Task: estimate the ML-r2SCAN with HSE06's shift result for glassy SnO₂–GeO₂–WO₃ (60 mol% SnO₂, 26 mol% GeO₂, 14 mol% WO₃) (remark: a learned potential made the glass; this method failed a lab check).
Answer: predicted optical band gap (Tauc) 3.30 eV

Task: estimate the ML-r2SCAN with HSE06's shift result for glassy Hf₀.₇₈La₀.₂₂O₁.₄₅N₀.₃ (remark: a learned potential made the glass; this method failed a lab check).
Answer: predicted optical band gap (Tauc) 4.00 eV

Q: What does ML-r2SCAN with HSE06's shift give for glassy Si₀.₅₂B₀.₄₈O₀.₇N₀.₇ (remark: a learned potential made the glass; this method failed a lab check)?
A: The predicted optical band gap (Tauc) is 4.96 eV.

Q: What does ML-r2SCAN with HSE06's shift give for glassy TeO₂–BaO (89 mol% TeO₂, 11 mol% BaO) (remark: a learned potential made the glass; this method failed a lab check)?
A: The predicted optical band gap (Tauc) is 3.58 eV.

Q: What does ML-r2SCAN with HSE06's shift give for amorphous Si51W30P19 oxide (remark: a learned potential made the glass; this method failed a lab check)?
A: The predicted optical band gap (Tauc) is 4.38 eV.

Task: estimate the ML-r2SCAN with HSE06's shift result for glassy Hf₀.₆Al₀.₂₁Y₀.₁₉O₀.₇₇N₀.₆₉ (remark: a learned potential made the glass; this method failed a lab check).
Answer: predicted optical band gap (Tauc) 3.46 eV

Q: What does ML-r2SCAN with HSE06's shift give for amorphous Co92Zr8 oxide (remark: a learned potential made the glass; this method failed a lab check)?
A: The predicted optical band gap (Tauc) is 3.72 eV.

Task: estimate the ML-r2SCAN with HSE06's shift result for glassy Ge₁₃Sb₅Te₂₁S₆₁ (at.%) (remark: a learned potential made the glass; this method failed a lab check).
Answer: predicted optical band gap (Tauc) 1.33 eV

Q: What does ML-r2SCAN with HSE06's shift give for glassy HfO₂–Al₂O₃–TiO₂–Sc₂O₃ (66.3 mol% HfO₂, 15.1 mol% Al₂O₃, 13.3 mol% TiO₂, 5.4 mol% Sc₂O₃) (remark: a learned potential made the glass; this method failed a lab check)?
A: The predicted optical band gap (Tauc) is 4.38 eV.

Q: What does ML-r2SCAN with HSE06's shift give for glassy ZrO₂–Li₂O–Al₂O₃ (83 mol% ZrO₂, 14 mol% Li₂O, 2.9 mol% Al₂O₃) (remark: a learned potential made the glass; this method failed a lab check)?
A: The predicted optical band gap (Tauc) is 5.22 eV.

Task: estimate the ML-r2SCAN with HSE06's shift result for amorphous Mo76B24 oxynitride with 16% N (remark: a learned potential made the glass; this method failed a lab check).
Answer: predicted optical band gap (Tauc) 3.51 eV

Task: estimate the ML-r2SCAN with HSE06's shift result for glassy In₂O₃–La₂O₃–Ta₂O₅ (48 mol% In₂O₃, 33 mol% La₂O₃, 19 mol% Ta₂O₅) (remark: a learned potential made the glass; this method failed a lab check).
Answer: predicted optical band gap (Tauc) 3.89 eV

Q: What does ML-r2SCAN with HSE06's shift give for glassy In₁₇Te₂₂Se₃₀S₃₁ (at.%) (remark: a learned potential made the glass; this method failed a lab check)?
A: The predicted optical band gap (Tauc) is 0.92 eV.

Q: What does ML-r2SCAN with HSE06's shift give for amorphous Ge6S72Se22 (remark: a learned potential made the glass; this method failed a lab check)?
A: The predicted optical band gap (Tauc) is 2.15 eV.

Task: estimate the ML-r2SCAN with HSE06's shift result for glassy Al₂O₃–HfO₂–SiO₂ (69.5 mol% Al₂O₃, 18.6 mol% HfO₂, 11.9 mol% SiO₂) (remark: a learned potential made the glass; this method failed a lab check).
Answer: predicted optical band gap (Tauc) 5.99 eV

Task: estimate the ML-r2SCAN with HSE06's shift result for glassy Si₉Sb₇Te₇₃Se₁₁ (at.%) (remark: a learned potential made the glass; this method failed a lab check).
Answer: predicted optical band gap (Tauc) 0.68 eV